Machine-learning estimates, not calculations

With estimated HSE06, we obtain for diffusion of interstitial Mg in silicon carbide (space group P6$_3$mc, No. 186) (4H, doubly positive) a migration barrier of 2.52 eV.
With ML-HSE06, we obtain for the Nb$_\text{Al}$–V$_\text{Al}$ pair in α-aluminum oxide (space group R-3c, No. 167) a binding energy (positive if they attract) (Nb_Al(+1) + v_Al(-3) → Nb_Al–v_Al(-2)) of 1.8 eV.
Calculations on the La$_\text{Zr}$–O$_\text{i}$ pair in monoclinic zirconium dioxide with estimated HSE06 (remark: shallow levels aren't counted) yield a transition level above valence band (-1/-3) of 2.65 eV.
Calculations on V$_\text{O}$-mediated F$_\text{O}$ diffusion in beryllium oxide (space group P6$_3$mc, No. 186) (wurtzite, triply positive) with surrogate r2SCAN yield a migration barrier of 2.06 eV.
With estimated HSE06, we obtain for B on Si's site next to Li on Si's site in alpha-quartz SiO2 (space group P3221) (remark: shallow levels aren't counted) a transition level above valence band (+1/0) of 1.17 eV.
With ML-estimated r2SCAN, we obtain for diffusion of interstitial Mo in zinc sulphide (space group F-43m, No. 216) (zinc-blende, triply positive) a migration barrier of 1.43 eV.
Calculations on the S$_\text{Se}$–Mn$_\text{i}$ pair in 2H-tungsten diselenide with ML-predicted HSE06 (remark: shallow levels aren't counted) yield a transition level above valence band (+2/+1) of 0.78 eV.
With ML-predicted HSE06, we obtain for a vacancy of Ge next to interstitial N in diamond-cubic Ge (space group Fd-3m) (remark: shallow levels aren't counted) a transition level above valence band (+1/0) of 0.04 eV.
Calculations on diffusion of interstitial H in boron arsenide (space group F-43m, No. 216) (zinc-blende, singly negative) with surrogate HSE06 yield a migration barrier of 1.28 eV.
With estimated HSE06, we obtain for F on Si's site next to Se on Si's site in diamond cubic Si (space group Fd-3m) a binding energy (positive if they attract) (between neutral defects) of 2.7 eV.
With estimated HSE06, we obtain for the Re$_\text{Hf}$–Si$_\text{Hf}$ pair in m-hafnia (remark: shallow levels aren't counted) a transition level above valence band (-2/-3) of 5.29 eV.
With ML-predicted HSE06, we obtain for the Ca$_\text{Ga}$–Sb$_\text{Ga}$ pair in beta-gallium(III) oxide (space group C2/m, No. 12) a binding energy (positive if they attract) (Fermi level at mid-gap) of 0.91 eV.
Calculations on the Be$_\text{Zn}$–W$_\text{In}$ pair in IGZO (space group P2/m, No. 10) (atomically ordered alloy) with surrogate HSE06 (remark: shallow levels aren't counted) yield a transition level above valence band (+2/+1) of 2.67 eV.
Calculations on diffusion of interstitial Ni in zinc oxide (net charge 0) with ML-estimated HSE06 yield a migration barrier of 0.77 eV.
Calculations on Ge migration by the interstitial mechanism in ZrSiO4 (space group I41/amd) (zircon-type, charge 0) with surrogate HSE06 yield a migration barrier of 0.42 eV.
Calculations on the Sc$_\text{Hf}$–Y$_\text{Hf}$ pair in ordered Hf$_{0.5}$Zr$_{0.5}$O$_2$ (space group Pc, No. 7) (atomically ordered alloy) with ML-predicted HSE06 (remark: shallow levels aren't counted) yield a transition level below conduction band (+1/0) of 5.02 eV.